These notes report only estimates from a machine-learned model of what the named methods would give, not calculations or measurements. Some random noise has been added.

The table lists the ML-predicted HSE06 neutral binding energy (referenced to the two isolated neutral defects, positive if pairing is favoured) for the 1NN complex of P occupying one Al site with the Sb-on-As substitution in AlAs as 0.9 eV.
The ML-predicted r2SCAN functional places the relaxed interfacial work of separation for an overlayer of Ni(001) on YF3(111) (β-YF3 structure) with a sheet density of 1.0e15 O atoms per cm² at the buried interface (remark: not checked against measurements) at 0.50 J/m2.
For the incremental binding energy (separate cluster and interstitial minus the combined complex, all neutral) for Mo at an interstitial site trapped by a dopant-vacancy complex of composition S2V in germanium, the ML-predicted HSE06 value is 2.0 eV.
In this work, the dopant segregation energy for substitutional Be located at the Si(001)/Mo3Ge boundary (remark: an idealized interface) at the ML-predicted r2SCAN level is -1.8 eV.
